Estimated by a model fitted to DFT

compound; system; functional; remark; thermodynamic -3/-4 level above the valence band [eV]
rock-salt MgO; vacancy of Mg next to a vacancy of Mg; surrogate HSE06; shallow levels aren't counted; 2.49